# ML estimates for materials that may not exist

Q: What does ML-r²SCAN+rVV10 give for the Cd(10-10)–single-layer GaTe interface?
A: The unrelaxed work of separation is 0.32 J/m².

Task: estimate the ML-r²SCAN+rVV10 result for the VTe2–single-layer SnO interface.
Answer: unrelaxed work of separation 0.23 J/m²

Task: estimate the ML-r²SCAN+rVV10 result for the Pt(111)–single-layer MoTe2 interface.
Answer: unrelaxed work of separation 1.41 J/m²

Task: estimate the ML-r²SCAN+rVV10 result for monolayer arsenene on Cu(110).
Answer: unrelaxed work of separation 1.26 J/m²

Task: estimate the ML-r²SCAN+rVV10 result for monolayer PtS2 on Ti3C2Cl2.
Answer: unrelaxed work of separation 0.23 J/m²

Q: What does ML-r²SCAN+rVV10 give for the HfTe2–single-layer MoSSe (S side down) interface?
A: The unrelaxed work of separation is 0.26 J/m².

Task: estimate the ML-r²SCAN+rVV10 result for monolayer h-BN on ZrTe2.
Answer: unrelaxed work of separation 0.25 J/m²

Q: What does ML-r²SCAN+rVV10 give for the RhTe2–single-layer MoSSe (Se side down) interface?
A: The unrelaxed work of separation is 0.32 J/m².